Estimates from a network trained on simulations for real and hypothetical materials (not simulated directly).

When orthorhombic AgF₃O (P2₁2₁2₁) is calculated with ML-r2SCAN+U, the estimated band gap including spin-orbit coupling is 0.90 eV.
When Ba2SnPdCl12 (P21) is calculated with ML-r²SCAN, the estimated band gap including spin-orbit coupling is 1.40 eV.
We ran ML-HSE on triclinic Bi₂₄N₇Si₇ (P-1) and found that its estimated band gap including spin-orbit coupling is 0.01 eV.
We ran ML-HSE on tetragonal GaMgScTe₄ (I-4) and found that its estimated band gap including spin-orbit coupling is 1.81 eV.
When rhombohedral Ca₂GaIr₃O₁₂ (R-3m) is calculated with ML-r²SCAN, the estimated band gap including spin-orbit coupling is 0.00 eV.
We ran ML-r²SCAN on monoclinic CdRb₆Sn₂ (C2/m) and found that its estimated band gap including spin-orbit coupling is 0.25 eV.
When HgHfIn4 (F-43m) is calculated with ML-r²SCAN, the estimated band gap including spin-orbit coupling is 0.00 eV.
When Sr2Zn2As3 (C2/m) is calculated with ML-HSE, the estimated band gap including spin-orbit coupling is 0.58 eV.
We ran ML-r²SCAN on monoclinic As₂Hg₂O₅ (P2₁/c) and found that its estimated band gap including spin-orbit coupling is 2.43 eV.
When hexagonal N₆ScW₃ (P6₃/mcm) is calculated with ML-HSE, the estimated band gap including spin-orbit coupling is 0.01 eV.
When ZrTe (I41md) is calculated with ML-HSE, the estimated band gap including spin-orbit coupling is 0.03 eV.
When monoclinic Ca₂GeSnTe₄ (P2/m) is calculated with ML-r2SCAN+rVV10, the estimated band gap including spin-orbit coupling is 1.13 eV.